Task: estimate the ML-r²SCAN result for the Li2PbCr2O8 (01-12) surface (R-3m, #166) (from the bulk band edges).
Answer: ionization potential 7.36 eV

Task: estimate the ML-r²SCAN result for Sr3Ni4Sb8 (P212121, #19).
Answer: bulk modulus 60 GPa

Q: What does ML-r²SCAN give for the Al4GeGa (0 0 1) surface (Pnma, #62)?
A: The work function is 4.25 eV.

Task: estimate the ML-r²SCAN result for NbPt2 on top of CdSe (10-10).
Answer: interface energy 1.25 J/m²

Q: What does ML-r²SCAN with HSE06 band edges give for Eu substituting for La in LaCuS2 (P21/c, #14) (remark: further charges may be stable)?
A: The transition level above valence band (+1/0) is 0.24 eV.

Task: estimate the ML-r²SCAN+rVV10 result for P63/mmc Ti2AlN(0001) on F-43m InAs(111)B (remark: this method failed a lab check).
Answer: work of separation 3.70 J/m²

Q: What does ML-r²SCAN+rVV10 give for Cs3Sc3PuS8 (R-3m, #166)?
A: The hole mass is 1.46 m_e.

Task: estimate the ML-r²SCAN+rVV10 result for an orthorhombic Cr3C2 (001)/monoclinic HfSe3 (001) junction, fit 2 (remark: this method failed a lab check).
Answer: work of separation 1.98 J/m²

Task: estimate the ML-r²SCAN+rVV10 result for a-Si0.86Zr0.14O0.633N0.911 (remark: a learned potential made the glass).
Answer: density 3.23 g/cm³

Task: estimate the ML-HSE result for C3H4KN9O3 (P-1, #2).
Answer: predicted band gap 3.74 eV

Q: What does an ML model of a dielectric-dependent hybrid + SOC give for β-Al1.25Ga0.75O3/β-In0.25Ga1.75O3 on β-Al1.5Ga0.5O3(010) (remark: this method failed a lab check)?
A: The hole barrier from the first layer into the second is -0.11 eV.

Task: estimate the ML-r²SCANh result for SnIrSe (P21/c, #14).
Answer: predicted band gap 0.99 eV

Q: What does ML-HSE give for F substituting for O in Ba4Sn3O10 (I4/mmm, #139) (remark: further charges may be stable)?
A: The transition level above valence band (+1/0) is 3.12 eV.

Q: What does ML-r²SCAN give for Ag3In3O8 (P21/c, #14)?
A: The mean electron mass is 3.8 electron masses.

Task: estimate the ML-r²SCAN+rVV10 result for amorphous 69.3ZnO·30.7Ta2O5 (remark: a learned potential made the glass).
Answer: formation energy -2.47 eV/atom

Task: estimate the ML-r²SCAN result for the Li6PtSn2 (20-21) surface (P-62m, #189).
Answer: surface energy 0.68 J/m²